tetragonal Sc-Zr-In compound ScZr<sub>4</sub>In<sub>5</sub> [P4/mmm] was studied in ML-r2SCAN, where its real part of the relative permittivity at 633 nm equals 4.0.
Within ML-r2SCAN, cubic Gd-Ni-Al compound Gd<sub>3</sub>Ni<sub>6</sub>Al<sub>2</sub> [Im-3m] is found to have a real part of the relative permittivity at 633 nm of -9.0.
Within ML-r²SCAN+rVV10, tetragonal Ag<sub>2</sub>CuGeSe<sub>4</sub> [I-42m] is found to have a real part of the relative permittivity at 633 nm of 5.0.
rhombohedral Ni-Zn-Al compound NiZn<sub>2</sub>Al<sub>4</sub> [R-3m] was studied in ML-r²SCAN+rVV10, where its real part of the relative permittivity at 633 nm equals -6.6.
Within ML-r2SCAN, orthorhombic Ho-Pd-Ga compound Ho<sub>3</sub>Pd<sub>2</sub>Ga<sub>9</sub> [Immm] is found to have a real part of the relative permittivity at 633 nm of 2.0.
Within ML-r2SCAN, orthorhombic Ti-Nb-Pt-Ga compound TiNbPtGa [Ibam] is found to have a real part of the relative permittivity at 633 nm of -0.3.
Within ML-r2SCAN, tetragonal Al<sub>11</sub>Ga<sub>6</sub>Ag<sub>2</sub>SnPt<sub>12</sub> [I-4m2] is found to have a real part of the relative permittivity at 633 nm of -7.9.
tetragonal Zr-V-Ga compound Zr<sub>3</sub>V<sub>2</sub>Ga [P4/mmm] was studied in ML-r2SCAN, where its real part of the relative permittivity at 633 nm equals 6.3.
tetragonal Sc<sub>4</sub>SbTe<sub>4</sub> [I4/m] was studied in ML-r²SCAN+rVV10, where its real part of the relative permittivity at 633 nm equals 8.9.
Within ML-r2SCAN, orthorhombic La<sub>2</sub>Zr<sub>2</sub>Mn<sub>17</sub>Tc<sub>8</sub>As<sub>24</sub> [Amm2] is found to have a real part of the relative permittivity at 633 nm of 5.9.
hexagonal GeBiC<sub>3</sub>Se<sub>2</sub> [P-62m] was studied in ML-r2SCAN, where its real part of the relative permittivity at 633 nm equals 7.7.
Within ML-r2SCAN, triclinic Mn<sub>6</sub>Nb<sub>2</sub>SiNi<sub>4</sub> [P1] is found to have a real part of the relative permittivity at 633 nm of 1.7.